Neural-network predictions for real and hypothetical materials.

We ran ML-r2SCAN with HSE06 band edges on a Ho/ZnO(0001) Schottky contact (remark: this method failed a lab check; 4f levels left out) and found that its Φ_Bp is 2.7 eV.
We ran ML-r2SCAN on RbRhO₂ in R3̄m, No. 166 and found that its electron-polaron binding energy E_b is 59 meV.
When Cs₄Li₂Al₈AsP₉ in P31m, No. 157 is calculated with ML-r2SCAN, the dimensionless Fröhlich hole–phonon coupling constant is 1.5.
When AgCd2InS4 in I-42m is calculated with ML-r2SCAN+rVV10 shifted to the HSE06 gap, the real part of the refractive index for E ∥ c at 589 nm is 2.6.
When Cu₂InAlTe₂S₂ in P1, No. 1 is calculated with ML-r2SCAN, the electron-polaron mass m_pol is 0.16 m₀.
When Pnma PtSi(100) on Pnma Ba3GeO(010) is calculated with ML-r2SCAN+rVV10 with HSE06 band edges (remark: this method failed a lab check), the Φ_Bp is -0.1 eV.
We ran ML-r2SCAN shifted to the HSE06 gap on SrCoN₃ in C2/m, No. 12 and found that its refractive index extrapolated to infinite wavelength is 2.6.
When AsB₃O₆ in C2, No. 5 is calculated with ML-r2SCAN + spin-orbit coupling, the band gap E_g including spin-orbit coupling (r2SCAN) is 5.1 eV.
We ran ML-r2SCAN on HfTa5Mo4 in P4/mmm and found that its √⟨v_F²⟩ is 4.7 ×10⁵ m/s.
When K₃Ca₂NpSe₆ in C2/m, No. 12 is calculated with ML-r2SCAN+rVV10, the effective hole mass for density of states calculations is 7 m₀.
When Cs₃LiCu₂MgTe₄ in P2₁, No. 4 is calculated with ML-r2SCAN, the maximum TSM electromechanical coupling k² is 1 %.
We ran ML-r2SCAN on NaNF6 in R-3m and found that its m_h (∥ ab) is 4 m₀.
We ran ML-r2SCAN on Cu2Sc2SeS3 in C2 and found that its lower limit of lattice thermal conductivity is 0.9 W/m·K.
We ran ML-r2SCAN on Pt₆CoCu in P4/mmm, No. 123 and found that its formation enthalpy with spin-orbit coupling is -0.1 eV per atom.
We ran ML-r2SCAN on LaGa₂Al₂ in P4/mmm, No. 123 and found that its reflectance at the dip is 59 %.
When BaEuCl₂F₂ in P4mm, No. 99 is calculated with ML-r2SCAN+rVV10, the c-axis electron effective mass is 0.9 m₀.
We ran ML-r2SCAN on Au3ZnGa in P21/m and found that its lowest plasma frequency ω_p is 5.9 eV.
When SnICl in Pmmn, No. 59 is calculated with ML-r2SCAN+rVV10, the stiffness coefficient c66 is 15 GPa.
When Li₃₄Mn₃CuRuO₂₄ in P1̄, No. 2 is calculated with ML-HSE06, the estimated min. direct gap is 2.3 eV.
We ran ML-r2SCAN on Nb14WPd in P4/mmm and found that its atomisation energy per atom is 6.4 eV per atom.
When Ga₂SbTe₄Cl₇ in P2₁/c, No. 14 is calculated with ML-r2SCAN+rVV10, the effective hole mass for density of states calculations is 3.1 m₀.
We ran ML-r2SCAN shifted to the HSE06 gap on sodium lanthanum tungstate in P4̄2₁m, No. 113 and found that its birefringence at a wavelength of 589 nm is 0.04.
When AuSb₂Mo₂F₁₂ in P1̄, No. 2 is calculated with ML-r2SCAN+rVV10, the Curie–Weiss temperature is -24 K.
We ran ML-r2SCAN on Hf2AuPd in P4/mmm and found that its minimum unscreened ħω_p over polarizations is 5.6 eV.